Surrogate-model predictions for real and hypothetical materials.

## ordered Mg0.25Hg0.75Te (P-43m), La_Hg
ML-DFT-HSE06 results
remark: further charges may be stable
transition level ε(0/+1) measured from the VBM: 0.77 eV